Estimated by a model fitted to DFT

| compound | theory | remark | work of separation [J/m²] |
|---|---|---|---|
| P6/mmm ZrB2(11-20) on P2/c YTaO4(001) | surrogate r2SCAN+rVV10 | this method failed a lab check: work of separation | 1.7 |
| P63/mmc Sr(0001) on I41/a CaMoO4(001) | surrogate r2SCAN+rVV10 | this method failed a lab check: work of separation | 1 |
| AlB2-type YbSi$_2$(11$\bar{2}$0) grown on hexagonal Re(0001) | surrogate r2SCAN+rVV10 | - | 3.5 |
| cubic AuZn(100) grown on CrB-type TaB(111) | surrogate r2SCAN+rVV10 | - | 3.1 |
| tetragonal TiAl$_3$(101) grown on body-centered cubic Ta(100) | surrogate r2SCAN+rVV10 | - | 4 |
| cubic Ba$_3$SnO(111) grown on cubic ZnSe(111)B | surrogate r2SCAN+rVV10 | this method failed a lab check: work of separation | 1.8 |
| P4/mbm Mo3B2(100) on Im-3m Na(100) | surrogate r2SCAN+rVV10 | - | 1.6 |
| antifluorite Ir$_2$P(100) grown on hexagonal TiB$_2$(10$\bar{1}$2) | surrogate r2SCAN+rVV10 | - | 5.7 |
| face-centered cubic Pt(110) grown on tetragonal Cu$_2$S(100) | surrogate r2SCAN+rVV10 | this method failed a lab check: work of separation | 2.2 |
| cubic TbHg(111) grown on cubic Fe$_4$N(111) | surrogate r2SCAN+rVV10 | - | 3.4 |
| Pm-3m LaSn3(100) on P4/mcc TaTe4(100) | surrogate r2SCAN+rVV10 | - | 1.2 |
| hexagonal ZrB$_2$(10$\bar{1}$1) grown on rhombohedral KPrTe$_2$(0001) | surrogate r2SCAN+rVV10 | this method failed a lab check: work of separation | 0.4 |
| cubic ZrRu(100) grown on tetragonal NbPd$_3$(001) | surrogate r2SCAN+rVV10 | - | 4.9 |
| Li$_2$O(111) (antifluorite type)–TiN(001) interface | surrogate r2SCAN+rVV10 | this method failed a lab check: a work of adhesion's change between two substrates | 0.9 |
| NaTaO$_3$(120) (orthorhombic perovskite type)–Al$_3$Sc(111) interface | surrogate r2SCAN+rVV10 | this method failed a lab check: a work of adhesion's change between two substrates | 1.1 |
| pyrochlore Bi$_2$Ru$_2$O$_7$(100) grown on cubic NbC(100) | surrogate r2SCAN+rVV10 | - | 1.9 |